Crystal  Space group  Method  ρλ product along the best axis [×10⁻¹⁶ Ω m²]
Ta15Mn12PdRu3  P-3m1  ML-r²SCAN  23
Ba2Ru2ZnSb4  No. 10  ML-r²SCAN  19
Y6Co2Rh  No. 162  ML-r2SCAN+rVV10  24
Sr2ScIn2  No. 6  ML-r²SCAN  23